Estimates, from a fitted model

Table. ML-estimated Young's modulus E [gigapascals].
Ti$_{0.28}$Ta$_{0.69}$V$_{0.03}$Si$_{0.04}$C$_{0.96}$: 489
Yb2Si1.98Ge0.02O7: 187
Ba$_{0.8}$Na$_{0.2}$Co$_{2}$As$_{2}$: 100
N4 O5 Pt4 Y2: 169
C1 Mo2 Sn1: 202
cubic praseodymium dodecaboride (Fm$\bar{3}$m): 444
Zr$_{0.7}$Nb$_{0.3}$C: 447
Tl0.9In0.8Si0.1Te2: 29.4